Surrogate-model predictions

We ran surrogate HSE06 on tantalum in place of one hafnium atom paired with a Mn_i interstitial in baddeleyite-type HfO2 (remark: shallow levels aren't counted) and found that its position of the +5/+4 level above the VBM is 1.19 eV.